Estimates for ideal, clean interfaces

## antiperovskite K3OI(100) grown on cubic BaO(100)
ML-r²SCAN+rVV10 results
separation work: 0.9 J/m^2

## hexagonal Hf2S(10-10) grown on fcc Al(100)
ML-r²SCAN+rVV10 results
separation work: 2 J/m^2

## Ccce AuSn4(010) on Pm-3m Ca3SnO(100)
ML-r²SCAN+rVV10 results
remark: this method failed a lab check: work of separation
separation work: 1 J/m^2

## Pm-3m RuAl(100) on Fm-3m HfO2(111)
ML-r²SCAN+rVV10 results
remark: this method failed a lab check: work of separation
separation work: 2 J/m^2

## Td-TaIrTe4(001) grown on cubic GaAs(100)
ML-r²SCAN+rVV10 results
remark: this method failed a lab check: work of separation
separation work: 0.5 J/m^2

## rutile RuO2(110) grown on cubic LaNi2(110)
ML-r²SCAN+rVV10 results
separation work: 3.5 J/m^2

## tetragonal VNi3(001) grown on tetragonal Mo2B(001)
ML-r²SCAN+rVV10 results
separation work: 6 J/m^2

## CsCl-type SmRh(111) grown on rhombohedral SnSb2Te4(0001)
ML-r²SCAN+rVV10 results
remark: this method failed a lab check: work of separation
separation work: 2.1 J/m^2